Predictions of a model fitted to DFT for materials that may not exist

Calculations on tetragonal Zr<sub>3</sub>Rh<sub>2</sub>Al (P4/mmm) with ML-r2SCAN yield an absorption of a small sphere in water (400 to 700 nm) of 16.4 μm²/μm³.

With ML-r2SCAN, we obtain for triclinic W<sub>12</sub>SiB<sub>35</sub> (P1) an absorption of a small sphere in water (400 to 700 nm) of 10.0 μm²/μm³.

With ML-r2SCAN, we obtain for Th2RuGe3 (Fmmm) an absorption of a small sphere in water (400 to 700 nm) of 12.4 μm²/μm³.

Calculations on rhombohedral Ba<sub>4</sub>La<sub>2</sub>Al<sub>9</sub>Ni<sub>2</sub>Pd (R-3m) with ML-r2SCAN yield an absorption of a small sphere in water (400 to 700 nm) of 16.4 μm²/μm³.